# Output of a DFT surrogate for real and hypothetical materials

With ML-r²SCAN+rVV10, we obtain for a Pt (111)/NiSb (10-10) junction (remark: this method failed a lab check) a W_sep of 2.60 J/m2.

With ML-r²SCAN+rVV10, we obtain for an Y2C (10-14)/Cs2SnCl6 (100) junction (remark: this method failed a lab check) a W_sep of 0.68 J/m2.

Calculations on bilayer ThTe2 with ML-r²SCAN+rVV10 (remark: this method failed a lab check) yield a work of separation W_sep of 0.255 J/m2.

Calculations on the point defect Tb_{Cd} in cadmium zinc telluride CdZnTe2 (P-4m2) with ML-HSE06 (remark: further charges may be stable; 4f levels left out) yield a (+/0) thermodynamic transition level above the valence band edge of 1.81 eV.

With ML-r²SCAN+rVV10 with HSE06 band edges, we obtain for the baddeleyite-type ZrO2 (111)–Fe (110) interface an n-type Schottky barrier of 1.27 eV.

Calculations on a SnSe2 (0001)/BaH2 (001) junction with ML-r²SCAN+rVV10 with HSE06 band edges yield a valence-band offset (film minus the substrate) of -0.50 eV.

With ML-r²SCAN+rVV10, we obtain for the V-terminated V3Si (001)–Ag (001) interface (remark: this method failed a lab check) a W_sep of 2.60 J/m2.

Calculations on a MoAl5 contact to InGaP2 (001) with ML-r²SCAN with HSE06 band edges (remark: this method failed a lab check) yield an n-type Schottky barrier of 0.67 eV.

With ML-r2SCAN, we obtain for the magnesium iridium beryllium boride Mg2Ir5BeB2 (P4/mbm) a Drude plasma energy ħΩ_p of 5.31 eV.

With ML-HSE06 + SOC, we obtain for In0.375Al0.625As0.375P0.625/Al0.375Ga0.625As0.75P0.25 on AlAs0.5P0.5(110) (remark: this method failed a lab check) a conduction-band offset (second layer minus the first layer) of 0.32 eV.

Calculations on O vacancy in BaY2Ge2O7F2 (P-1) with ML-HSE06 (remark: further charges may be stable) yield a (0/−) thermodynamic transition level above the valence band edge of 5.48 eV.

Calculations on the thallium vanadium selenide Tl3VSe4 (Pnma) with ML-r²SCAN+rVV10, quasi-harmonic to first order yield an αV/3 at 300 K (r2SCAN) of 23.8 ppm/°C.